Machine-learning estimates, not calculations

Fd-3m LuRh2(111) on P63/mmc Ru(10-10) by estimated r²SCAN+rVV10 => work of separation W<sub>sep</sub> 4.52 J/m2
P63/mmc Ti2AlN(0001) on I4/mmm Ba2PbO4(001) by estimated r²SCAN+rVV10 (remark: this method failed a lab check: work of separation) => work of separation W<sub>sep</sub> 4.37 J/m2
hexagonal AlN(10-10)/orthorhombic Ca<sub>2</sub>Ge(001) stack by estimated r²SCAN+rVV10 => work of separation W<sub>sep</sub> 1.76 J/m2
I4/mmm Y2BiO2(101) on Cmcm CrB(010) by estimated r²SCAN+rVV10 => work of separation W<sub>sep</sub> 1.86 J/m2
tetragonal ZnGa<sub>2</sub>Se<sub>4</sub>(100)/defect chalcopyrite ZnAl<sub>2</sub>Se<sub>4</sub>(100) stack by estimated r²SCAN+rVV10 => work of separation W<sub>sep</sub> 1.33 J/m2
B2 HoRh(110)/cubic ErSb(100) stack by estimated r²SCAN+rVV10 => work of separation W<sub>sep</sub> 1.75 J/m2
hexagonal LaGa<sub>2</sub>(10-12)/bcc Ta(110) stack by estimated r²SCAN+rVV10 => work of separation W<sub>sep</sub> 2.88 J/m2
R-3m Bi(0001) on Pm-3n Nb3Sn(100) by estimated r²SCAN+rVV10 => work of separation W<sub>sep</sub> 1.78 J/m2
C2/m NbTe2(10-1) on R-3m BaTiF6(10-10) by estimated r²SCAN+rVV10 (remark: this method failed a lab check: work of separation) => work of separation W<sub>sep</sub> 0.22 J/m2
B2 TbMg(111)/hexagonal MoS<sub>2</sub>(0001) stack by estimated r²SCAN+rVV10 (remark: this method failed a lab check: work of separation) => work of separation W<sub>sep</sub> 1.71 J/m2
hexagonal LaCu<sub>2</sub>(0001)/A15 Nb<sub>3</sub>Au(100) stack by estimated r²SCAN+rVV10 => work of separation W<sub>sep</sub> 3.55 J/m2
Fm-3m CsF(100) on Fdd2 Ba3P4(110) by estimated r²SCAN+rVV10 => work of separation W<sub>sep</sub> 0.43 J/m2
hexagonal Nb<sub>5</sub>N<sub>6</sub>(10-10)/hexagonal BaAg<sub>5</sub>(11-21) stack by estimated r²SCAN+rVV10 => work of separation W<sub>sep</sub> 2.1 J/m2
cubic Rb<sub>2</sub>Te(110)/β-SiB<sub>3</sub>(010) stack by estimated r²SCAN+rVV10 => work of separation W<sub>sep</sub> 1.21 J/m2
Ta(110) in contact with Si-ended La<sub>2</sub>SiO<sub>5</sub>(010) (X1 oxyorthosilicate type) by estimated r²SCAN+rVV10 (remark: this method failed a lab check: a work of adhesion's change between two substrates) => work of separation W<sub>sep</sub> 1.38 J/m2
tetragonal CoGa<sub>3</sub>(111)/bcc Cr(100) stack by estimated r²SCAN+rVV10 => work of separation W<sub>sep</sub> 2.98 J/m2
tetragonal TiAlN<sub>2</sub>(001) [rock salt (100)]/cubic ZrIr<sub>3</sub>(111) stack by estimated r²SCAN+rVV10 => work of separation W<sub>sep</sub> 3.59 J/m2
trigonal BaMg<sub>2</sub>Sb<sub>2</sub>(10-11)/stannite Cu<sub>2</sub>CdSnTe<sub>4</sub>(101) stack by estimated r²SCAN+rVV10 => work of separation W<sub>sep</sub> 0.69 J/m2
α-V<sub>3</sub>S(110)/hexagonal AuSn(10-11) stack by estimated r²SCAN+rVV10 => work of separation W<sub>sep</sub> 2.11 J/m2
hexagonal Sc<sub>5</sub>Ge<sub>3</sub>(10-10)/zinc-blende BeTe(110) stack by estimated r²SCAN+rVV10 (remark: this method failed a lab check: work of separation) => work of separation W<sub>sep</sub> 1.51 J/m2
AlB2-type YSi<sub>2</sub>(10-11)/monoclinic Nb<sub>6</sub>C<sub>5</sub>(110) stack by estimated r²SCAN+rVV10 => work of separation W<sub>sep</sub> 2.57 J/m2
cubic FeCo(110)/tetragonal Ta<sub>2</sub>B(211) stack by estimated r²SCAN+rVV10 => work of separation W<sub>sep</sub> 5.21 J/m2
orthorhombic Fe<sub>3</sub>Al<sub>2</sub>Si<sub>4</sub>(010)/bcc V(110) stack by estimated r²SCAN+rVV10 => work of separation W<sub>sep</sub> 3.84 J/m2
Cmcm Ca3VN3(010) on P3121 AlPO4(0001) by estimated r²SCAN+rVV10 => work of separation W<sub>sep</sub> 2.3 J/m2